Estimates, from a fitted model

For each compound: ML-estimated bandgap [eV]; ML-estimated formation enthalpy [eV/atom]; ML-estimated Debye temperature [K]; ML-estimated linear thermal expansion coefficient [ppm/K]; ML-estimated shear modulus [GPa]
AlAs0.92Bi0.08 is 1.8, -0.53, 370, 4.2, 40.4
La0.3Y0.7BiFe2O6 is 2.0, -2.2, 410, 9.2, 64
Sr3HfZr2O9 is 5.3, -3.7, 510, 7.6, 92
V3Bi2BO12 is 2.5, -2.1, 330, 10.0, 33.1
Tl2Ag3IO5 is 2.4, -0.48, 150, 23.5, 11.5
SrHgSnSe0.16S3.84 is 2.6, -1.0, 210, 13.6, 17.6
Li3Ba0.34Sr0.66MnN3 is 1.2, -0.72, 480, 15.7, 51
P1.9Sb0.1Se5 (P21/c) is 2.1, -0.08, 160, 19.9, 9.1
Ti1.42V0.58O3 is 0.11, -3.0, 630, 10.8, 79
Mg2Si0.05Sn0.95 is 0.35, -0.25, 350, 16.3, 32.6
H2MgSnO4 (Pc) is 4.6, -1.9, 580, 10.6, 70
In2HfS5 is 1.6, -1.1, 260, 12.4, 29.5
ZnAl2Se2S2 is 3.6, -1.2, 320, 8.5, 28.8
La4Mg2N3Cl7 is 4.0, -2.3, 270, 16.6, 25.8
Cs2K0.8Rb0.2Sb (Fm-3m) is 1.2, -0.55, 120, 39.2, 6.5
Ag2CdGeS1.39Se2.61 is 1.7, -0.38, 190, 6.1, 15.1
Ca2Al2Hf0.16Sn1.84O9 is 5.0, -2.9, 510, 7.7, 63
Y4InSbS9 is 2.0, -1.7, 290, 12.2, 29.7
rhombohedral Ba0.1Be0.9In4P4O (R3m, rhombohedral) is 1.3, -0.57, 310, 7.0, 36.2
K6Na5Dy3Cl20 is 6.4, -2.4, 210, 32.0, 9.5
Ti0.89Si0.11O2 is 3.3, -3.2, 650, 7.2, 73
H4O6Sb2Sr is 4.0, -1.6, 280, 18.0, 16.8
Cu1.7Ni0.3O is 2.4, -0.68, 210, 2.5, 13.9
Er0.7Y0.3Ni0.96Sb is 0.13, -1.0, 320, 11.9, 59
BiEuV1.25P0.75O8 is 2.6, -2.6, 360, 7.1, 43.6
monoclinic MgY1.6N0.4O8H4 (P2_1/c, monoclinic) is 3.9, -2.0, 460, 15.3, 31.4
Rb2PtBr6 is 1.8, -1.2, 120, 42.4, 7.0
Cu2PLiO5 is 3.1, -1.9, 460, 10.0, 40.9
Ga0.7Sb0.3Se is 1.6, -0.62, 220, 11.2, 19.5
Ba6B3BiSe12 is 1.9, -1.4, 170, 17.4, 14.7
Ag2Cd6S6 is 1.9, -0.57, 200, 9.6, 16.7
HfOSe is 2.5, -2.7, 310, 7.5, 56